Predictions of a model fitted to DFT for materials that may not exist (not first-principles results)

Task: estimate the ML-DFT (r2SCAN) result for the Ru-Rh-Cu-Re compound RuRhCuRe [F$\bar{4}$3m].
Answer: predicted band gap 0.00 eV